Zn$_2$W$_3$O$_8$ in R-3m, rhombohedral; ML-r2SCAN+U and HSE06; static permittivity: 13
MgPdIn(0 1 3) in Imma, orthorhombic; ML-r2SCAN; work function: 4.0 eV
Br-doped Cu at 550 K; ML-r2SCAN; free energy of segregation to grain boundaries: -1.1 eV
ScSb$_{15}$Br$_{48}$(1 0 0) in Cm, monoclinic; ML-r2SCAN+rVV10; surface energy: 0.1 J/m2
film of La$_2$BiO$_2$(101) on RbPrSe$_2$(0001); ML-r2SCAN+rVV10 with HSE06 band edges (remark: this method failed a lab check; 4f levels left out); electron barrier: 1.1 eV
K$_2$Ni(H$_2$P$_2$O$_7$)$_2$·2H$_2$O in P-1, triclinic; ML-HSE06, on the structure from r2SCAN+U; electronic permittivity: 2.3
lithium strontium hexafluoroaluminate (LiSrAlF$_6$) in P2$_1$/c, monoclinic; ML-r2SCAN; mean electron mass: 0.6 m_e
a-La$_{18}$Ag$_9$Sb$_{42}$Se$_{31}$; ML-r2SCAN+rVV10 (remark: a learned potential made the glass); density: 6.2 g/cm³